Neither calculated nor measured, every value below is a machine-learned model's estimate of what the named method would find. Some random noise has been added.

The ML-predicted DFT (r2SCAN) functional places the segregation energy (final minus initial energy as the dopant leaves the semiconductor interior for the best interface site) for the Te_Ge substitutional defect sitting between the Ni<sub>2</sub>Si film and the Ge(111) surface (remark: an idealized interface) at about -2.09 eV.
The pairing energy for neutral pair from neutral constituents (energy cost of separating the pair) for a W substitutional next to interstitial Au in Si-I, according to ML-predicted hybrid DFT (HSE06), is 3.11 eV.
Property: binding energy (positive if they attract) (between neutral defects); system: an antimony-for-oxygen substitution next to the copper interstitial in bromellite (beryllium oxide); ML-predicted hybrid DFT (HSE06) value: about 4.7 eV.
ML-predicted DFT (r2SCAN) predicts the segregation energy (best interface site versus semiconductor bulk, negative values favour pile-up) for B on the Ge sublattice sitting between the NiSi film and the Ge(111) surface (remark: an idealized interface) to be -0.30 eV.
For C on N's site next to Sb on N's site in beta-Si3N4 (P63/m), we find the ML-predicted hybrid DFT (HSE06) binding energy (positive if they attract) (between neutral defects) to be 1.9 eV.
Density functional theory with ML-predicted DFT (r2SCAN) puts the segregation energy (final minus initial energy as the dopant leaves the semiconductor interior for the best interface site) for Zr<sub>2</sub>Si on SiGe(110) with interstitial F at the interface (remark: an idealized interface) at -1.75 eV.
Note on the Li interstitial at the interface of Ge(001) with an overlayer of Tl (hcp) (remark: an idealized interface): bulk-to-interface transfer energy (dopant energy at the best interface site minus that in the semiconductor) with ML-predicted DFT (r2SCAN) is about -0.36 eV.
Within the ML-predicted hybrid DFT (HSE06) approximation, the pair binding energy (positive = bound) for neutral defects for a nearest-neighbor H(S)–O(S) pair in zinc blende ZnS (F-43m) takes the value 0.3 eV.
If ML-predicted hybrid DFT (HSE06) is used for the Zr interstitial held at a monovacancy with two Se substituted in its first shell in diamond cubic Si (Fd-3m, No. 227), the resulting neutral-interstitial binding energy is about 2.7 eV.
The predicted cluster binding energy (isolated neutral vacancy and dopants minus the neutral cluster) for a cluster of one C and one Sn substituted next to a vacancy in silicon, using ML-predicted hybrid DFT (HSE06), is 1.61 eV.
With ML-predicted hybrid DFT (HSE06), the binding energy (neutral defects, > 0 is attractive) for a F–Sb defect pair (F<sub>O</sub>–Sb<sub>O</sub>) in ordered Hf<sub>0.5</sub>Zr<sub>0.5</sub>O<sub>2</sub> (Pc, chemically ordered alloy) is 2.61 eV.
Here the interstitial detachment energy (cost of moving the added interstitial far from the cluster, all species neutral) for the Sc interstitial trapped by a vacant site bordered by two Al in substitutional positions in Si is given by ML-predicted hybrid DFT (HSE06) as 2.1 eV.
[ML-predicted hybrid DFT (HSE06)] The binding energy of the complex for neutral defects (isolated defects minus complex) for a defect pair of a N monovacancy and a Mn atom occupying a B lattice site in c-BN is 2.2 eV.
Evaluating the association energy (neutral defects, positive = bound) for the N_i-S_Si associate in diamond cubic Si with ML-predicted hybrid DFT (HSE06) gives 1.6 eV.
ML-predicted hybrid DFT (HSE06) puts the binding energy (positive if they attract) (between neutral defects) for the (Cr_i–Ru_i) defect complex in zinc-blende SiGe (alloy in an ordered configuration) at 1.1 eV.
We consider an extra Mn atom between lattice sites added to the BiV complex in diamond cubic Si (Fd-3m) (remark: all defects neutral), for which the ML-predicted hybrid DFT (HSE06) incremental interstitial binding energy is 2.54 eV.
